Machine-learning estimates for possibly hypothetical materials (not first-principles results):

Q: What does ML-DFT-r2SCAN give for a (20-25)-oriented surface of Mn3Ni (space group R-3m)?
A: The E_vac − EF is 4.2 eV.

Q: What does an ML model of a dielectric-dependent hybrid+SOC give for a SrGeO3/KTaO3 heterostructure grown on LaScO3(001) (remark: this method failed a lab check)?
A: The valence band offset of SrGeO3 with respect to KTaO3 is 0.4 eV.

Q: What does ML-r²SCAN+rVV10 give for ZnN2S2F4 (space group Pmmn)?
A: The predicted VBM–CBM gap is 2.1 eV.

Task: estimate the ML model of a dielectric-dependent hybrid+SOC result for a BaHf0.75Ti0.25O3/SrHf0.75Sn0.25O3 heterostructure grown on KNb0.75Sb0.25O3(001) (remark: this method failed a lab check).
Answer: conduction band offset of SrHf0.75Sn0.25O3 with respect to BaHf0.75Ti0.25O3 1.9 eV

Q: What does ML-DFT-r2SCAN give for La36Mo5SeO72 (space group P-1)?
A: The E_f is -3.4 eV atom⁻¹.

Q: What does ML-DFT-r2SCAN give for VRh4Si (space group P4/mmm)?
A: The plasma energy is 5.0 eV.

Task: estimate the ML-HSE06+SOC result for a Hg0.3125Mg0.6875Se0.1875Te0.8125/MgTe heterostructure grown on CdSe0.375Te0.625(110) (remark: this method failed a lab check).
Answer: conduction band offset of MgTe with respect to Hg0.3125Mg0.6875Se0.1875Te0.8125 1.1 eV

Task: estimate the ML-DFT-r2SCAN result for CaMg3Al8O16 (space group P1).
Answer: me* 0.4 m0

Q: What does ML-r²SCAN with HSE06's shift give for a-Ge0.18As0.41Te0.41 (remark: a learned potential made the glass; this method failed a lab check)?
A: The predicted optical band gap (Tauc) is 0.7 eV.

Q: What does ML-DFT-r2SCAN give for Ta3Pt on amorphous HfSiO4 with 7 O/nm² between them (remark: a learned potential made the glass; this method failed a lab check)?
A: The effective work function (EWF) is 4.6 eV.

Q: What does ML-DFT-r2SCAN give for Zr0.55Pd0.2Ca0.13Ti0.12 metallic glass (remark: a learned potential made the glass)?
A: The formation energy per atom is -0.1 eV atom⁻¹.

Task: estimate the ML-DFT-HSE06 result for a (10-10)-oriented surface of ordered AgGa0.5In0.5O2 (space group P-3m1) (from the bulk band edges).
Answer: E_vac − E_VBM 6.4 eV

Q: What does ML-HSE06+SOC give for In0.1875Al0.8125N/In0.25Al0.75N on GaN(10−10) (remark: this method failed a lab check)?
A: The conduction band offset of In0.25Al0.75N with respect to In0.1875Al0.8125N is -0.2 eV.

Task: estimate the ML-DFT-HSE06 result for Sr2AgS2Cl (space group R-3m).
Answer: predicted VBM–CBM gap 3.3 eV

Q: What does ML-DFT-r2SCAN give for CdZnTe2(001) contacted by Mo2B?
A: The interfacial energy per unit area (γ_int) is 1.7 J m-2.

Task: estimate the ML-DFT-r2SCAN result for Au3Ru on amorphous Al2O3 with 4.5 O/nm² between them (remark: a learned potential made the glass).
Answer: work of separation with slabs frozen at the interface geometry 2.0 J m-2

Q: What does ML-r²SCAN+rVV10 give for KRb2CaH5 (space group Immm)?
A: The predicted VBM–CBM gap is 3.3 eV.

Task: estimate the ML-DFT-HSE06 result for CuNiSrO4 (space group C2/c).
Answer: ion-clamped dielectric constant 6.1

Task: estimate the ML-DD-RSH-CAM result for Si_Al in aluminum phosphide (AlP) (space group F-43m) (remark: further charges may be stable).
Answer: donor level (+/0) above Ev 2.5 eV

Q: What does ML-r²SCAN+rVV10 give for GeSi7C8 (space group C2) (temperature: 300)?
A: The r2SCAN-BTE orientationally averaged lattice thermal conductivity at 300 K in the isotopically pure limit is 226 W m⁻¹ K⁻¹.

Q: What does ML-DFT-r2SCAN give for BaBe2O3 (space group P-3m1)?
A: The average linear thermal expansion coefficient at 300 K is 10 ×10⁻⁶ K⁻¹.

Q: What does ML-r²SCAN on a learned potential's paths give for In vacancy diffusion in ordered InAs0.75P0.25 (space group P-43m) (ion charge: 3, path: the easiest)?
A: The migration barrier is 1.6 eV.

Task: estimate the ML-r²SCAN with HSE06 band edges result for S_O in bismuth oxide (Bi2O3) (space group P21/c) (at the chemical potential limit most favorable to the defect) (remark: further charges may be stable).
Answer: E_form (EF at midgap) 1.6 eV

Task: estimate the ML-r²SCAN+rVV10 with HSE06 band edges result for P4/mmm TiAl(101) on F-43m GaAs(110), fit 2 (remark: this method failed a lab check).
Answer: electron Schottky barrier 0.4 eV